Estimates, from a fitted model

Columns: ML-estimated high-frequency dielectric constant; ML-estimated highest optical mode frequency [wavenumbers]; ML-estimated formation enthalpy [eV per atom]
PrNdCr2CoO7: 4.97 702 -2.82
Sr3FeWO6 (#167): 4.57 702 -2.66
Mg2Si2WO9: 3.06 1108 -2.86
Gd5IO7: 4.33 598 -3.63
LiBrO3: 3.01 823 -0.74
Li5Ho3SnS9: 5.3 372 -1.76
Ca15GeO17 (#25): 3.35 487 -3.19
LiNbGeSe5: 8.1 392 -0.76
ErH3: 6.9 1523 -0.62
PbHf0.08Ti0.92O3: 5.8 766 -2.54
Cs3Ga3As4O12: 2.99 865 -1.86
Sn2Dy2S7: 7.8 353 -1.35
CsNdBr4: 3.16 173 -2.23
Rb3Pb2O5: 3.91 507 -1.33
Hf0.81Y0.19O1.9: 4.26 790 -3.86
KC3: 2.81 2333 0.11